| Formula | Space group | Method | Remark | Result |
|---|---|---|---|---|
| R-3m Ba3Nb2O8(0001) on C2/c BiVO4(110), fit 4 | - | ML-r2SCAN+rVV10 with HSE06 band edges | - | barrier height for holes going from Ba<sub>3</sub>Nb<sub>2</sub>O<sub>8</sub> to BiVO<sub>4</sub> -0.62 eV |
| C2/m Ga2O3(100) on Pnnm RuP2(101) | - | ML-r2SCAN+rVV10 | this method failed a lab check | interface separation energy 0.95 J m-2 |
| glassy Hf<sub>0.58</sub>Ga<sub>0.32</sub>Si<sub>0.05</sub>Y<sub>0.05</sub>O<sub>x</sub> | - | ML-r2SCAN with HSE06's shift | a learned potential made the glass; this method failed a lab check | estimated optical band gap E<sub>g</sub> from the Tauc plot 5.25 eV |
| Ba2Cd3Hg6Te11 | Fdd2 | ML-DFT-HSE06 | - | estimated band gap 1.05 eV |
| RhZn<sub>2</sub> | I4/mmm, No. 139 | ML-DFT-r2SCAN | - | enthalpy of formation -0.39 eV per atom |
| HfCdSe<sub>3</sub> | Pnma, No. 62 | ML-DFT-HSE06 | - | estimated band gap 1.53 eV |
| Zn<sub>3</sub>Ti/SiO<sub>2</sub> | - | ML-DFT-r2SCAN | a learned potential made the glass; this method failed a lab check | effective work function of the metal on the dielectric 3.93 eV |
| glassy Al<sub>0.51</sub>Sr<sub>0.4</sub>Mg<sub>0.09</sub>O<sub>x</sub> | - | ML-r2SCAN+rVV10 | a learned potential made the glass | mass density (ρ) 3.65 g/cm3 |